Provenance: each value below was estimated by a machine-learned model emulating the named method, and none was calculated or measured. Some random noise has been added.

The ML-estimated HSE06 defect-defect binding energy for one Sc atom in place of a host Si atom and the Cr interstitial side by side in silicon (remark: all defects neutral) is 1.87 eV.
ML-estimated HSE06 predicts the pairwise binding energy for a complex of the H_Si substitutional defect and the Cu interstitial at nearest-neighbour separation in silicon (remark: all defects neutral) to be 3.16 eV.
Property: neutral complex binding energy; system: SiGe (F-43m) containing Pd on the Si sublattice and the Zr_Si substitutional defect as nearest neighbours; ML-estimated HSE06 value: 1.15 eV.
If you need the impurity-modified work of separation for TaN-ended ε-Fe2N-type Ta2N(11-21) covered first with 9.8 atoms of O per square nanometre and then with In(101) (remark: not checked against measurements), ML-estimated r2SCAN gives 0.5 J/m2.
Next is an interstitial W atom as a nearest neighbour of a single Ni interstitial in SiGe (F-43m) (remark: all defects neutral), where ML-estimated HSE06 puts the defect-defect binding energy at about 0.7 eV.
The short answer is that the ML-estimated r2SCAN solute segregation energy (energy with the dopant at its preferred interface site less that with it in the semiconductor) for a single Bi atom replacing Si at an interface site in the PtIn2/Si(111) stack (remark: an idealized interface) is -1.5 eV.
For one As atom in place of a host S atom directly beside a single Co interstitial in WS2 (P63/mmc), ML-estimated HSE06 gives the pair dissociation energy (energy needed to split the neutral pair into isolated neutral defects) as 1.2 eV.
Note that the ML-estimated HSE06 defect-pair binding energy for bulk 2H-WSe2 with an interstitial Sc atom sitting right next to an extra W atom between lattice sites (remark: all defects neutral) is about 0.1 eV.
At the ML-estimated HSE06 level, the neutral-pair binding energy for the centre in MgO resulting from the capture of the vanadium interstitial by the V_O defect is 3.6 eV.
The ML-estimated r2SCAN result for the separation energy per unit area (after relaxation, impurity kept on the side that minimizes the energy) of an overlayer of Fe(110) on MnP-type NiGe(210) with an amount of C equivalent to 1/2 ML at the buried interface (remark: not checked against measurements) is 2.14 J/m².
Q: What is the ML-estimated HSE06 neutral binding energy (referenced to the two isolated neutral defects, positive if pairing is favoured) for substitutional Ta on the Si site paired with the P-on-N substitution at nearest-neighbour distance in Si3N4? A: 0.6 eV.
Note that the ML-estimated r2SCAN relaxed work of separation for an interface holding F at a coverage of 2/3 ML between Fe(110) and Co2Si-type Ni2Si(210) (remark: not checked against measurements) is 0.5 J/m².
For the binding energy (drop in energy from two distant neutral defects to one neutral pair) for the Y-on-Ge substitution and S substituting for Si on neighbouring sites in SiGe, the ML-estimated HSE06 value is 2.7 eV.
